Estimated by a model fitted to DFT

P4/nmm ZrSiSe(001)/Fm3̄m NdS(100) junction
functional: ML-predicted r2SCAN+rVV10
work per unit area to separate the interface into two free surfaces: 0.76 J m-2